Machine-learning estimates, not calculations

| Compound | Space group | System | Method | Remark | Result |
|---|---|---|---|---|---|
| 4H-SiC | P63mc | one Sn atom in place of a host Si atom paired with the Sn_Si substitutional defect at nearest-neighbour distance | estimated HSE06 | - | association energy for Sn_Si(0) + Sn_Si(0) → Sn_Si–Sn_Si(0) -0.17 eV |
| beta-Ga2O3 | C2/m | O_i defect next to La at a site normally held by Ga | ML-estimated HSE06 | shallow levels aren't counted | +1/0 level relative to the VBM 1.48 eV |
| wurtzite ZnO | - | substitutional Cd on the Zn site and an extra Be atom between lattice sites side by side | ML-estimated HSE06 | - | binding energy associated with Cd_Zn(0) + Be_i(+2) → Cd_Zn–Be_i(+2) 0.2 eV |
| wurtzite GaN | - | substitutional C on the N sublattice paired with La on the Ga site | ML-estimated HSE06 | shallow levels aren't counted | location of ε(+3/+1) above the valence band edge 0.34 eV |
| SiO2 | P3221 | Pd migration by the interstitial mechanism, α-quartz, charge +2 | ML-HSE06 | - | migration barrier 0.54 eV |
| polar orthorhombic HfO2 | - | Si on O's site next to W on Hf's site | surrogate HSE06 | - | binding energy of the pair in charge state 0 2.55 eV |
| zinc-blende GaAs | - | 0 state of diffusing Pd interstitials | ML-predicted r2SCAN | - | long-range migration barrier 0.3 eV |
| c-In2O3 | - | complex of rhenium substituting for indium and a H_i interstitial | surrogate HSE06 | - | E_B (neutral) -0.07 eV |
| alpha-Ge | - | complex of an extra, interstitial cobalt atom and a manganese interstitial | estimated HSE06 | - | binding energy (positive if they attract) (Co_i(+1) + Mn_i(+1) → Co_i–Mn_i(+2)) 0.13 eV |
| quartz-type GeO2 | - | Be_Ge-W_Ge pair | ML-estimated HSE06 | - | binding energy of the neutral pair 4.72 eV |
| diamond cubic Si | - | substitutional Bi on the Si sublattice paired with Pd replacing a Si atom | ML-estimated HSE06 | shallow levels aren't counted | transition level above valence band (+1/0) 0.5 eV |
| rutile TiO2 | - | nearest-neighbour pair of the Sn-on-Ti substitution and one N atom in an interstitial position | ML-estimated HSE06 | - | binding energy (positive if they attract) (Sn_Ti(0) + N_i(-1) → Sn_Ti–N_i(-1)) -0.09 eV |
| orthorhombic Si2N2O | - | Sc substituting for Si next to a vacancy on the Si site | surrogate HSE06 | - | binding energy of the complex formed via Sc_Si(-1) + v_Si(0) → Sc_Si–v_Si(-1) 1.02 eV |
| InGaZnO4 | P2/m | Ga_Zn substitution next to a La_In substitution, an ordered alloy | ML-predicted HSE06 | - | equilibrium binding energy at the conduction band's bottom 0.05 eV |
| Cu2O | Pn-3m | extra H atom between lattice sites paired with substitutional S on the O site at nearest-neighbour distance | surrogate HSE06 | shallow levels aren't counted | energy of the +1/0 transition above the valence band top 0.92 eV |
| hexagonal La2O3 | - | B_La-H_i complex | ML-estimated HSE06 | - | binding energy (positive if they attract) (B_La(0) + H_i(-1) → B_La–H_i(-1)) 0.93 eV |
| cubic BN | - | substitutional Sn on the B site directly beside a single Sr atom replacing B | ML-estimated HSE06 | - | binding energy when E_F lies at the conduction band's bottom 0.23 eV |
| Sc2O3 | - | mobile interstitial Zr in charge state +2, bixbyite | surrogate r2SCAN | - | migration barrier 2.24 eV |
| α-Al2O3 | - | Cl_i-O_i pair | estimated HSE06 | shallow levels aren't counted | E_C − ε(-1/-2) 3.51 eV |
| wurtzite AlN | - | Nb replacing an Al atom next to P at a N site | ML-predicted HSE06 | shallow levels aren't counted | thermodynamic 0/-1 level above the valence band 5.16 eV |
| cubic InP | F-43m | C_P-Ga_In complex | ML-HSE06 | - | binding energy with pair and constituents neutral -0.07 eV |
| tetragonal SrTiO3 | I4/mcm | C_Sr-Fe_i pair | ML-HSE06 | shallow levels aren't counted | +6/+5 thermodynamic level (from VBM) 0.38 eV |
| CaF2 | Fm-3m | 1NN complex of C on the Ca sublattice with interstitial Na | ML-HSE06 | shallow levels aren't counted | transition level above valence band (-3/-4) 9.05 eV |
| zinc-blende AlAs | F-43m | Ga on Al's site next to a vacancy of Al | surrogate HSE06 | - | binding energy (positive if they attract) (Ga_Al(0) + v_Al(+1) → Ga_Al–v_Al(+1)) 0.03 eV |